Estimates, from a fitted model

Table. ML-estimated electrical resistivity [microhm-centimetres].
ZrSb = 114
Ta0.94O0.06Fe1.23Te3 (P21/m) = 358
CoNb$_4$S$_8$ = 319
LaB2Rh2Si = 60
AgBiIr = 111
Co$_7$N$_3$ = 125
EuAu$_2$Ge$_2$ = 38.0
YbPtB$_3$ = 79
monoclinic CoNi$_2$Se$_4$ (C2/m, #12) = 182
CaCoBi = 170
Ba2O = 63
V$_2$Si$_4$Pt = 150
LaTi$_2$B$_2$ = 65
ErRh0.99Fe0.01Sb (F-43m) = 107
TbCrAs$_3$ = 158
cubic RhPdIn$_2$ (Fm$\bar{3}$m, #225) = 23.9
RhSnC = 71
Ge2 Pd2 Tm1 (I4/mmm) = 38.3
Gd$_3$Ni$_4$ = 76
Li$_{10.8}$Nd$_{0.85}$Ru$_4$O$_{1.2}$ = 65
CsV$_2$As$_2$ = 324
CrRh5 = 13.0
Nb$_4$AgC$_3$ = 44.7
Fe$_{0.9}$Co$_{0.1}$As = 450
Sm$_{0.4}$Er$_{0.6}$AgGe = 101
Al$_2$Nb$_3$C = 93
Co$_3$Pd$_5$ = 9.5
YbRh = 21.2
Sr$_2$Cd$_3$Cu$_9$As$_7$ = 79
HfNiSb = 93
Al6Fe21Sn2 = 78
cubic Ce$_3$InC$_{0.8406}$Ti$_{0.0934}$N$_{0.025}$ (Pm$\bar{3}$m, #221) = 184